KAg2NbBr8 (P-1), Ag and Nb on each other's sites, charge: 0 by ML-r2SCAN+rVV10 → total energy change on exchanging the positions of two nearby atoms 1.28 eV
GdFe3(BO3)4 (gadolinium ferroborate) (R32, No. 155), B–Gd antisite pair, charge: 0 by ML-r2SCAN → total energy change on exchanging the positions of two nearby atoms 5.00 eV
Cs4Sr3Ca6Cu2O14 (P-1), Cu and Cs on each other's sites, charge: 0 by ML-r2SCAN → total energy change on exchanging the positions of two nearby atoms 2.18 eV
Ti2GaFe3Sn2Rh2 (P-62c), Rh and Sn on each other's sites, charge: 0 by ML-r2SCAN → total energy change on exchanging the positions of two nearby atoms 1.27 eV
ScAlO3 (R3m), Sc and Al on each other's sites, charge: 0 by ML-r2SCAN+U → total energy change on exchanging the positions of two nearby atoms 0.50 eV
Ba3Se2Si2 (Immm), Se and Si on each other's sites, charge: 0 by ML-r2SCAN → total energy change on exchanging the positions of two nearby atoms 2.50 eV
Co2Mo (Fd-3m, No. 227), Co–Mo antisite pair, charge: 0 by ML-r2SCAN → total energy change on exchanging the positions of two nearby atoms 0.80 eV
ReWScO8 (P3m1, No. 156), W–Sc antisite pair, charge: 0 by ML-r2SCAN → total energy change on exchanging the positions of two nearby atoms 3.78 eV
Ti7NbN8 (Fm-3m), Nb and Ti on each other's sites, charge: 0 by ML-r2SCAN → total energy change on exchanging the positions of two nearby atoms -0.06 eV
NiCo4VS8 (R3m), Co and V on each other's sites, charge: 0 by ML-r2SCAN → total energy change on exchanging the positions of two nearby atoms 0.08 eV
Ca6Sr3Ge3N10 (C2/c, No. 15), Sr–Ca antisite pair, charge: 0 by ML-r2SCAN → total energy change on exchanging the positions of two nearby atoms 0.36 eV
W3Nb (Fm-3m, No. 225), Nb–W antisite pair, charge: 0 by ML-r2SCAN → total energy change on exchanging the positions of two nearby atoms -0.02 eV
SrZrF6 (strontium hexafluorozirconate) (P-1, No. 2), Sr–Zr antisite pair, charge: 0 by ML-r2SCAN → total energy change on exchanging the positions of two nearby atoms 2.41 eV
AlLa3 (P63/mmc, No. 194), Al–La antisite pair, charge: 0 by ML-r2SCAN → total energy change on exchanging the positions of two nearby atoms 1.12 eV
BiSmHg3O6 (R-3c, No. 167), Bi–Sm antisite pair, charge: 0 by ML-r2SCAN+U → total energy change on exchanging the positions of two nearby atoms 0.23 eV
PuScAcO6 (P-31c, No. 163), Pu–Sc antisite pair, charge: 0 by ML-r2SCAN → total energy change on exchanging the positions of two nearby atoms 1.05 eV
Ga4Fe9Y (P4/mbm, No. 127), Fe–Ga antisite pair, charge: 0 by ML-r2SCAN → total energy change on exchanging the positions of two nearby atoms 0.49 eV
In5Sr3 (Cmcm, No. 63), In–Sr antisite pair, charge: 0 by ML-r2SCAN → total energy change on exchanging the positions of two nearby atoms 2.30 eV
AgAlS2 (silver aluminum disulfide) (I-42d, No. 122), Ag–Al antisite pair, charge: 0 by ML-r2SCAN → total energy change on exchanging the positions of two nearby atoms 2.10 eV
Pd25Al10U3Hf2 (Pm, No. 6), Al–Pd antisite pair, charge: 0 by ML-r2SCAN → total energy change on exchanging the positions of two nearby atoms 0.63 eV
Sr3Sn24Ir2Pd (Im-3m), Pd and Ir on each other's sites, charge: 0 by ML-r2SCAN → total energy change on exchanging the positions of two nearby atoms 0.50 eV
PoMn2O4 (Fd-3m, No. 227), Po–Mn antisite pair, charge: 0 by ML-r2SCAN+U → total energy change on exchanging the positions of two nearby atoms 1.31 eV
Na2ZrS3 (C2/m), Na and Zr on each other's sites, charge: 0 by ML-r2SCAN → total energy change on exchanging the positions of two nearby atoms 1.14 eV
Zn3Ge2 (P4/mbm, No. 127), Ge–Zn antisite pair, charge: 0 by ML-r2SCAN → total energy change on exchanging the positions of two nearby atoms 0.56 eV